Machine-learning estimates, not calculations

Formula, Functional, Work per unit area to separate the interface into two free surfaces [J m-2]
F-43m BeS(110) on I-42m NiSi3P4(102), ML-r2SCAN+rVV10, 0.26